Estimates for ideal, clean interfaces

Cmce CoGe2(201) on Pnnm OsAs2(010) / estimated r2SCAN+rVV10 (remark: this method failed a lab check: work of separation) / W_sep 1.86 J/m2
Pm-3m TbMg(100) on Pnma K2SO4(001) / estimated r2SCAN+rVV10 (remark: this method failed a lab check: work of separation) / W_sep 0.67 J/m2
AcH2(111) [Fm-3m]/TaAs(001) [I41md] / estimated r2SCAN+rVV10 / W_sep 2.72 J/m2
RbDyS2(11-20) [R-3m]/Th3N4(0001) [R-3m] / estimated r2SCAN+rVV10 / W_sep 0.9 J/m2